Machine-learning estimates, not calculations

compound, functional, remark, work of separation per unit area [J m⁻²]
hexagonal TiB2 (0001) deposited on tetragonal BiOF (001), ML-predicted r2SCAN+rVV10, this method failed a lab check: work of separation, 2.64
monoclinic Nb6C5 (11-1) deposited on hexagonal LaZn5 (0001), ML-predicted r2SCAN+rVV10, -, 2.97
Pm-3m ScAl3(100) on R-3m KYS2(0001), ML-predicted r2SCAN+rVV10, this method failed a lab check: work of separation, 0.26
tetragonal TeO2 (101) deposited on orthorhombic Ba5Sb4 (100), ML-predicted r2SCAN+rVV10, -, 1.08